Estimates, from a fitted model

Columns: ML-estimated refractive index; ML-estimated Debye temperature [K]
K2Ca2Mo3O12 1.71 295
BaLiI3 2.00 148
SbGa2P 3.53 338
Nd4B2O9 1.94 412
MgBaLa2O5 2.04 391
NH4ZnCl3 1.62 229
CaSb2F12 1.37 255
KNaMoO4 1.66 321
K2Cu2Se3O12 1.70 284
CdH6Sm2Br2 2.22 247
RbAg(CB)2 2.46 374
NaZn0.7Be3.3SbO7 1.79 651
CuIrAg2F8 1.77 213
Pb0.5792Ba0.0118Cd0.277Sr0.132F2 1.70 241
BaCl2(H2O)6 1.54 296
CaH12I2O6 [P321, trigonal] 1.63 242